barium zirconate/lead metastannate interface, pseudomorphic on PbSnO3(001) | an ML model of a dielectric-dependent hybrid + spin-orbit coupling (remark: this method failed a lab check) | valence band offset (BaZrO3 relative to PbSnO3) -0.90 eV
Ba0.5Pb0.5Hf0.75Ge0.25O3/lead titanate interface, pseudomorphic on Ba0.5Pb0.5SnO3(001) | an ML model of a dielectric-dependent hybrid + spin-orbit coupling (remark: this method failed a lab check) | valence band offset (Ba0.5Pb0.5Hf0.75Ge0.25O3 relative to PbTiO3) -0.63 eV
Ba0.5Ca0.5Hf0.25Sn0.75O3/lead titanate interface, pseudomorphic on SrTiO3(001) | an ML model of a dielectric-dependent hybrid + spin-orbit coupling (remark: this method failed a lab check) | valence band offset (Ba0.5Ca0.5Hf0.25Sn0.75O3 relative to PbTiO3) -1.84 eV
β-Al1.25In0.5Ga0.25O3/β-Al0.25In0.25Ga1.5O3 interface, pseudomorphic on β-Al1.5In0.25Ga0.25O3(−201) | an ML model of a dielectric-dependent hybrid + spin-orbit coupling (remark: this method failed a lab check) | valence band offset (β-Al1.25In0.5Ga0.25O3 relative to β-Al0.25In0.25Ga1.5O3) -0.01 eV
PbSn0.25Hf0.75O3/YLu0.5Al0.5O3 interface, pseudomorphic on SrSnO3(001) | an ML model of a dielectric-dependent hybrid + spin-orbit coupling (remark: this method failed a lab check) | valence band offset (PbHf0.75Sn0.25O3 relative to YAl0.5Lu0.5O3) 0.43 eV
lead titanate/BaSn0.25Zr0.75O3 interface, pseudomorphic on SrTiO3(001) | an ML model of a dielectric-dependent hybrid + spin-orbit coupling (remark: this method failed a lab check) | valence band offset (PbTiO3 relative to BaZr0.75Sn0.25O3) 1.51 eV
calcium zirconate/silver niobate interface, pseudomorphic on LaAl0.5Ga0.5O3(001) | an ML model of a dielectric-dependent hybrid + spin-orbit coupling (remark: this method failed a lab check) | valence band offset (CaZrO3 relative to AgNbO3) -1.36 eV
lead hafnate/sodium antimonate interface, pseudomorphic on AgNbO3(001) | an ML model of a dielectric-dependent hybrid + spin-orbit coupling (remark: this method failed a lab check) | valence band offset (PbHfO3 relative to NaSbO3) 1.58 eV
β-Al0.75In0.5Ga0.75O3/β-Al0.25In0.5Ga1.25O3 interface, pseudomorphic on β-AlIn0.25Ga0.75O3(−201) | an ML model of a dielectric-dependent hybrid + spin-orbit coupling (remark: this method failed a lab check) | valence band offset (β-Al0.75In0.5Ga0.75O3 relative to β-Al0.25In0.5Ga1.25O3) -0.09 eV
SrSnO3/LaScO3 on KTaO3(001) | an ML model of a dielectric-dependent hybrid + spin-orbit coupling (remark: this method failed a lab check) | valence band offset (SrSnO3 relative to LaScO3) -0.77 eV
β-In0.5Ga1.5O3/β-Al1.25Ga0.75O3 on β-In0.25Ga1.75O3(010) | an ML model of a dielectric-dependent hybrid + spin-orbit coupling (remark: this method failed a lab check) | valence band offset (β-In0.5Ga1.5O3 relative to β-Al1.25Ga0.75O3) 0.07 eV
calcium stannate/LaIn0.25Ga0.75O3 interface, pseudomorphic on Ba0.5Sr0.5Sn0.5Ge0.5O3(001) | an ML model of a dielectric-dependent hybrid + spin-orbit coupling (remark: this method failed a lab check) | valence band offset (CaSnO3 relative to LaGa0.75In0.25O3) -0.71 eV